Estimated by a model fitted to DFT

| crystal | theory | remark | interfacial work of separation [J/m^2] |
|---|---|---|---|
| P4/mmm CoPt(001) on I41/a BaWO4(001) | ML-estimated r²SCAN+rVV10 | this method failed a lab check: work of separation | 0.96 |
| CuZn(110) coating on ZrO₂(001) (baddeleyite structure) | ML-estimated r²SCAN+rVV10 | this method failed a lab check: a work of adhesion's change between two substrates | 0.89 |
| Pnma SrZnO2(101) on I4/mmm Ca2ZnN2(110) | ML-estimated r²SCAN+rVV10 | - | 0.95 |
| Cmcm BaPd(010) deposited on Pm3̄m TmTl(111) | ML-estimated r²SCAN+rVV10 | - | 1.32 |
| Fm-3m Ag(111) on I41/amd Mo2N(001) | ML-estimated r²SCAN+rVV10 | - | 2.25 |
| R3̄ La₄Ti₃O₁₂(011̄2) deposited on Fm3̄m Rb₂S(111) | ML-estimated r²SCAN+rVV10 | - | 0.98 |
| P3̄m1 PtSe₂(0001) deposited on Pm3̄m VRh₃(100) | ML-estimated r²SCAN+rVV10 | - | 2.26 |
| P4₂/mnm RuO₂(100) deposited on Pnma Sb₂S₃(100) | ML-estimated r²SCAN+rVV10 | this method failed a lab check: work of separation | 0.6 |
| Pm-3n Mo3Ga(110) on Fm-3m Ir2P(110) | ML-estimated r²SCAN+rVV10 | - | 4.75 |
| Tl(0001) coating on Sr-ended SrVO₃(001) (cubic perovskite type) | ML-estimated r²SCAN+rVV10 | this method has passed no lab check, and failed one on pairs that react | 0.62 |
| I4₁/amd YSi₂(103) deposited on Cmcm ScGe(010) | ML-estimated r²SCAN+rVV10 | - | 1.76 |
| R3̄m B(101̄1) deposited on P3₁21 AlAsO₄(0001) | ML-estimated r²SCAN+rVV10 | - | 2.96 |
| Ni(111) on B-ended ScB2(0001) (aluminium diboride structure) | ML-estimated r²SCAN+rVV10 | this method has passed no lab check, and failed one on pairs that react | 5.41 |
| Zn(0001) coating on PbWO₄(001) (scheelite type) | ML-estimated r²SCAN+rVV10 | this method failed a lab check: a work of adhesion's change between two substrates | 0.45 |
| Fm3̄m InTe(110) deposited on P4/mmm CoPt(101) | ML-estimated r²SCAN+rVV10 | - | 1.81 |
| Pm3̄m PrCd(111) deposited on Pnnm RuAs₂(010) | ML-estimated r²SCAN+rVV10 | this method failed a lab check: work of separation | 2.75 |